{"formula": "monoclinic CuUVO6", "sg": "No. 14", "case": "(001) surface plane, from the bulk band edges", "xc": "ML-HSE06", "E_vac − E_VBM [eV]": 7.4}
{"formula": "orthorhombic CsHgSeCl", "sg": "No. 51", "case": "(011) surface plane, from the bulk band edges", "xc": "ML-r²SCAN+rVV10", "E_vac − E_VBM [eV]": 5.3}
{"formula": "Al2S3", "sg": "R-3c", "case": "(10-14) surface, from the bulk band edges", "xc": "ML-r2SCAN", "E_vac − E_VBM [eV]": 6.8}
{"formula": "rhombohedral RbZn3SbO6", "sg": "No. 167", "case": "(10-11) surface plane, from the bulk band edges", "xc": "ML-HSE06", "E_vac − E_VBM [eV]": 6.3}
{"formula": "tetragonal AgBeAs", "sg": "No. 129", "case": "(001) surface plane, from the bulk band edges", "xc": "ML-HSE06", "E_vac − E_VBM [eV]": 3.9}
{"formula": "tetragonal CsSc3Ta10WN22", "sg": "No. 87", "case": "(110) surface plane, from the bulk band edges", "xc": "ML-HSE06", "E_vac − E_VBM [eV]": 5.0}
{"formula": "SrRu(AsO4)2", "sg": "Fmm2", "case": "(012) surface, from the bulk band edges", "xc": "ML-r2SCAN", "E_vac − E_VBM [eV]": 6.3}
{"formula": "orthorhombic Ba3BN3", "sg": "No. 19", "case": "(001) surface plane, from the bulk band edges", "xc": "ML-r2SCAN", "E_vac − E_VBM [eV]": 1.8}
{"formula": "monoclinic CuGaSeS", "sg": "No. 9", "case": "(010) surface plane, from the bulk band edges", "xc": "ML-r2SCAN", "E_vac − E_VBM [eV]": 5.2}
{"formula": "monoclinic Cu2NbO3(PO4)", "sg": "No. 8", "case": "(010) surface plane, from the bulk band edges", "xc": "ML-r2SCAN", "E_vac − E_VBM [eV]": 7.3}
{"formula": "triclinic Co(C4H6N8)(N3)2", "sg": "No. 2", "case": "(01-1) surface plane, from the bulk band edges", "xc": "ML-HSE06", "E_vac − E_VBM [eV]": 6.3}
{"formula": "La3MgGaS7", "sg": "P63", "case": "(10-10) surface, from the bulk band edges", "xc": "ML-HSE06", "E_vac − E_VBM [eV]": 6.0}
{"formula": "SrBi2Ta2O9", "sg": "Aea2", "case": "(100) surface, from the bulk band edges", "xc": "ML-r2SCAN", "E_vac − E_VBM [eV]": 7.3}
{"formula": "rhombohedral strontium nitride hydride (Sr2NH)", "sg": "No. 166", "case": "(10-14) surface plane, from the bulk band edges", "xc": "ML-HSE06", "E_vac − E_VBM [eV]": 3.3}
{"formula": "triclinic Rb2SiP4O13", "sg": "No. 2", "case": "(001) surface plane, from the bulk band edges", "xc": "ML-r2SCAN", "E_vac − E_VBM [eV]": 6.7}
{"formula": "Na4P4O12·4H2O", "sg": "P-1", "case": "(11-1) surface, from the bulk band edges", "xc": "ML-HSE06", "E_vac − E_VBM [eV]": 8.4}
{"formula": "Sb3AsS6", "sg": "P21/m", "case": "(11-2) surface, from the bulk band edges", "xc": "ML-r2SCAN", "E_vac − E_VBM [eV]": 5.4}
{"formula": "SrSc2TiS6", "sg": "P212121", "case": "(001) surface, from the bulk band edges", "xc": "ML-HSE06", "E_vac − E_VBM [eV]": 5.7}
{"formula": "trigonal Cd3Te2S", "sg": "No. 156", "case": "(01-11) surface plane, from the bulk band edges", "xc": "ML-r²SCAN+rVV10", "E_vac − E_VBM [eV]": 5.5}
{"formula": "columbite-type cadmium metaniobate", "case": "(110) surface plane, from the bulk band edges", "xc": "ML-HSE06", "E_vac − E_VBM [eV]": 8.3}
{"formula": "LiZnAs", "sg": "F-43m", "case": "(110) surface, from the bulk band edges", "xc": "ML-r²SCAN+rVV10", "E_vac − E_VBM [eV]": 4.1}
{"formula": "tetragonal HfSnTe4", "sg": "No. 141", "case": "(105) surface plane, from the bulk band edges", "xc": "ML-r2SCAN", "E_vac − E_VBM [eV]": 5.1}
{"formula": "orthorhombic NaP5", "sg": "No. 26", "case": "(010) surface plane, from the bulk band edges", "xc": "ML-r2SCAN", "E_vac − E_VBM [eV]": 4.3}
{"formula": "monoclinic TaAcO5", "sg": "No. 14", "case": "(001) surface plane, from the bulk band edges", "xc": "ML-r2SCAN", "E_vac − E_VBM [eV]": 6.5}